Approximate values: calculated results with some random noise added.

For the ΦBp for a Zr5Si3/AlGaSb2(001) Schottky contact (remark: this method failed a lab check: a barrier's change between two contacts on one III–V crystal; this method failed a lab check: a barrier's change between two nitrides or other such compounds on Si or Ge), the approximate r2SCAN with HSE06 band edges value is about 0.21 eV.
Here the CBM of InAs relative to In0.25Al0.5625Ga0.1875As0.3125Sb0.6875 for In0.25Al0.5625Ga0.1875As0.3125Sb0.6875/InAs on GaSb(110) is given by approximate HSE06 with spin–orbit coupling as about -1.0 eV.
Within approximate hybrid DFT (HSE06), the E(-/0) - E_VBM for F on O's site next to Ti on Hf's site in HfZrO4 (Pc, an ordered alloy) comes to 5.02 eV.
With approximate DFT (r2SCAN), the lowest energy found at a separation of 3.74 Å relative to the nearest-neighbor pair (charge state +1) for an In–O defect pair (In_Ga–O_N) in gallium nitride (GaN) is -0.02 eV.
The table lists the approximate hybrid DFT (HSE06) E(-/+) - E_VBM for Si on La's site next to a vacancy of O in hexagonal La2O3 (P-3m1) as about 5.4 eV.
This section concerns Cu in an interfacial interstitial site of the GaAs/Ge(001) heterostructure (incorporated dose: 1.55x10^14 at/cm2) (remark: another sort of site lies lower), whose energy on the substitutional site in the interior of Ge relative to the main interface site in approximate DFT (r2SCAN) is about -0.44 eV.
The approximate r2SCAN+rVV10 with HSE06 band edges CBM of YNiBi relative to AlSb for cubic YNiBi(110) on cubic AlSb(110) is 0.1 eV.
For a system consisting of ML WSi2N4/NbSe2, the approximate r2SCAN+rVV10 unrelaxed work of adhesion is about 0.35 J m-2.
Result for a N–Sn defect pair (N_O–Sn_Hf) in monoclinic hafnia, approximate hybrid DFT (HSE06) level, association energy (N_O^- + Sn_Hf^0 ⇌ (N_O-Sn_Hf)^-, positive = bound): 0.1 eV.
